Within ML-r2SCAN+rVV10, two-layer ZrCl3 (bulk space group 151) (remark: this method failed a lab check) is found to have an energy per unit area required to separate the layers of 0.194 J m-2.
bilayer LaI2 was studied in ML-r2SCAN+rVV10 (remark: this method failed a lab check), where its energy per unit area required to separate the layers equals 0.211 J m-2.
2L-Sb2SeS2 was studied in ML-r2SCAN+rVV10 (remark: this method failed a lab check), where its energy per unit area required to separate the layers equals 0.287 J m-2.
Within ML-r2SCAN+rVV10, 2L-NaGa(OH)4 (remark: this method failed a lab check) is found to have an energy per unit area required to separate the layers of 0.480 J m-2.
2L-NbSe2Re2 was studied in ML-r2SCAN+rVV10 (remark: this method failed a lab check), where its energy per unit area required to separate the layers equals 0.396 J m-2.
Within ML-r2SCAN+rVV10, 2L-TaTe2 (remark: this method failed a lab check) is found to have an energy per unit area required to separate the layers of 0.413 J m-2.
Within ML-r2SCAN+rVV10, bilayer VIrS4 (remark: this method failed a lab check) is found to have an energy per unit area required to separate the layers of 0.364 J m-2.
2L-Nb2CuSe4 was studied in ML-r2SCAN+rVV10 (remark: this method failed a lab check), where its energy per unit area required to separate the layers equals 0.402 J m-2.